These calculated values have been blurred a little, so none is exact.

Checked the approximate HSE06 + spin-orbit coupling ΔE_c (GaAs0.125Sb0.875 relative to AlSb) for the AlSb/GaAs1−xSbx (x = 0.875) heterojunction grown on InAs(001) and got about -0.66 eV.
The ΔE_c (AlAs0.3125P0.6875 relative to AlAs) that approximate HSE06 + spin-orbit coupling assigns to the AlAs/AlAs1−xPx (x = 0.6875) heterojunction grown on GaAs(001) is -0.44 eV.
System: the ZnxCd1−xTe (x = 0.5)/CdSe heterojunction grown on Zn0.5Cd0.5Te(001); functional: approximate HSE06 + spin-orbit coupling; ΔE_c (CdSe relative to Zn0.5Cd0.5Te): about -0.8 eV.
The table lists the approximate HSE06 + spin-orbit coupling ΔE_c (Al0.1875Ga0.8125As relative to GaAs) for the GaAs/AlxGa1−xAs (x = 0.1875) heterojunction grown on Al0.1875Ga0.8125As(110) as about 0.1 eV.
